# Predictions of a model fitted to DFT for possibly hypothetical materials (not simulated directly)

Within ML-r2SCAN meta-GGA, monoclinic Ag1 Al1 Ge2 O6 (C2/c, monoclinic) is found to have a single-crystal elastic constant C66 of 24.8 GPa. monoclinic intermetallic CaSn2Al3 (C2/c, monoclinic) was studied in ML-r2SCAN meta-GGA, where its interband ε2 at 3 eV equals 16.2. hexagonal Ge2 H3 Si2 (P6_3/mmc, hexagonal) was studied in ML-r2SCAN meta-GGA, where its vibrational Helmholtz free energy at 200 K equals 108.2 meV per atom. Within ML-r2SCAN meta-GGA, tetragonal intermetallic ZrPd2Pt (P4_2/mmc, tetragonal) is found to have a bandwidth of hyperbolic dispersion of 0.000 eV. monoclinic hafnium chromium arsenide (HfCr5As3) (P2_1/m, monoclinic) was studied in ML-r2SCAN meta-GGA, where its largest sphere-integrated spin magnetic moment equals 3.02 μ_B. Within ML-r²SCAN+rVV10, rhombohedral magnesium selenide (MgSe) (R3m, rhombohedral) is found to have a mean atomic volume of 25.9 Å3/atom. Ir2V2SnSb (I-42d) was studied in ML-r2SCAN meta-GGA, where its splitting between the lowest and second-lowest conduction bands equals 0.03 eV. Within ML-r2SCAN meta-GGA, rhombohedral Se12 Si1 Tm1 Y11 (R-3, rhombohedral) is found to have a single-crystal elastic constant C44 of 54.5 GPa.